Estimated by a model fitted to DFT

Formula  Theory  Remark  Ideal work of separation (W_sep) [J m-2]
SrNb4O6(001) on KH(100)  ML-estimated r2SCAN+rVV10  this method failed a lab check: work of separation  1.65
Ga(001) on BaS(100)  ML-estimated r2SCAN+rVV10  this method failed a lab check: work of separation  0.63
ZrW2(100) on Ta3N5(110)  ML-estimated r2SCAN+rVV10  this method failed a lab check: work of separation  3.51
TiC(100) on PdTe2(0001)  ML-estimated r2SCAN+rVV10  -  0.81
Ta5B6(010) on Nb2B3(010)  ML-estimated r2SCAN+rVV10  -  6.17
BaNb7O9(001) on Hf(10-11)  ML-estimated r2SCAN+rVV10  -  2.84
hexagonal C(0001) on SrZn2As2(0001)  ML-estimated r2SCAN+rVV10  this method failed a lab check: work of separation  0.33
C2 BaTi2O5(10-1) on R-3m KErS2(10-14)  ML-estimated r2SCAN+rVV10  -  1.15